Estimated by a model fitted to DFT

formula  method  remark  work of separation [J/m²]
YNi2(110) [Fd-3m]/Rh2S3(001) [Pbcn] interface  ML-r2SCAN+rVV10  this method failed a lab check: work of separation  3.41
IrSi(101) [Pnma]/ScN(100) [Fm-3m] interface  ML-r2SCAN+rVV10  this method failed a lab check: work of separation  2.12
P-3m1 SnS2(0001) on P4/nmm SnO(001)  ML-r2SCAN+rVV10  -  0.25
Be(0001) [P63/mmc]/AuZn(111) [Pm-3m] interface  ML-r2SCAN+rVV10  -  2.31